Predictions of a model fitted to DFT for materials that may not exist (not simulated directly):

Calculations on NaMgSb in F4̄3m, #216 with ML-r2SCAN+rVV10 yield a Tr(κ_L)/3 of the isotopically pure material at room temperature (BTE, r2SCAN functional) of 5.4 W/(m K).
With ML-HSE06 hybrid DFT, we obtain for HfZrO₂ in P6̄, #174 an estimated band gap of 0.00 eV.
With ML-r2SCAN+rVV10 with HSE06 band edges, we obtain for R3̄m Sr₂NBr(101̄4)/P3₂21 SiO₂(101̄1), coincidence cell 2 a valence band offset E_v(Sr₂NBr) − E_v(SiO₂) of 4.33 eV.
Calculations on Ga₂P₂HF(101) surface in Pmn2₁, #31 with ML-r2SCAN+rVV10 yield an E_surf of 0.53 J/m2.